Learned estimates of DFT results for real and hypothetical materials (not simulated directly)

With ML-DD-RSH-CAM, we obtain for C on H's site in C12H24N6O6S4 (space group P-1) (remark: further charges may be stable) a (+1/0) defect level above the top of the valence band of 2.92 eV. Calculations on substitutional S on the P site (SP) in BaSn₂P₂ (space group P4₂mc) with ML-HSE06 (remark: further charges may be stable) yield a (+1/0) defect level above the top of the valence band of 1.14 eV. With ML-r2SCAN+rVV10 with HSE06 band edges, we obtain for substitutional Cr on the Cu site (CrCu) in CuAlTe₂ (space group I4̄2d) (remark: further charges may be stable) a (+1/0) defect level above the top of the valence band of 0.48 eV. With ML-r2SCAN+rVV10 with HSE06 band edges, we obtain for substitutional Lu on the Sr site (LuSr) in Sr₄SbAsO (space group I4mm) (remark: further charges may be stable) a (+1/0) defect level above the top of the valence band of 1.74 eV. With ML-HSE06, we obtain for a N-on-O antisite defect (NO) in SrGe₂O₂N₂ (space group R3c) (remark: further charges may be stable) a (+1/0) defect level above the top of the valence band of 0.61 eV. With ML-HSE06, we obtain for an interstitial Li atom (Liᵢ) in MgCN₂ (space group P6₃/mmc) (remark: further charges may be stable) a (+1/0) defect level above the top of the valence band of 3.83 eV. With ML-DD-RSH-CAM, we obtain for an O vacancy (VO) in Pb₄HfTi₃O₁₂ (space group Pbcn) (remark: further charges may be stable) a (+1/0) defect level above the top of the valence band of 3.38 eV. Calculations on the Cd self-interstitial (Cdᵢ) in MgCdTe₂ (space group Pmc2₁) with ML-HSE06 (remark: further charges may be stable) yield a (+1/0) defect level above the top of the valence band of 1.60 eV. With ML-HSE06, we obtain for Zn vacancy in ZnHf(BO3)2 (space group R-3) (remark: further charges may be stable) a (+1/0) defect level above the top of the valence band of 0.79 eV. With ML-r2SCAN with HSE06 band edges, we obtain for a Te vacancy (VTe) in In₂TeO₅ (space group Pnma) (remark: further charges may be stable) a (+1/0) defect level above the top of the valence band of 1.03 eV. Calculations on Nd on In's site in CuInO2 (space group P63/mmc) with ML-r2SCAN with HSE06 band edges (remark: further charges may be stable; 4f levels left out) yield a (+1/0) defect level above the top of the valence band of 0.12 eV. Calculations on Se on Zn's site in Zn8TeSe7 (space group F-43m) with ML-HSE06 (remark: further charges may be stable) yield a (+1/0) defect level above the top of the valence band of 0.40 eV.